Estimates, from a fitted model

# ML-estimated bulk modulus K [GPa]; ML-estimated thermal conductivity [W/(m K)]
Cr2S: 115, 5.7
Sc12Ca: 51, 10.4
SbClO4: 21.1, 2.88
TiW2O8: 79, 3.70
Fe0.07Mg0.93O (Fm-3m): 166, 11.6
CuCe2Cs3F13: 25.6, 1.09
Cl7Pd3SSc: 21.3, 1.44
Pt3Cs2Se4: 20.5, 1.27
HfC0.5802Ru0.3868: 215, 24.1
Ga2Si2PbO8: 74, 2.06
H2FeBr4: 15.8, 1.24
Co2ZnDy2O7 (I4/mmm): 180, 3.09
Fe4CaSe7: 44.2, 2.24
Y2Ge4N6C (P2_1/c): 111, 5.1
Fe3TaLi3F17: 38.9, 2.23
In2C3 (Pnnm): 92, 18.7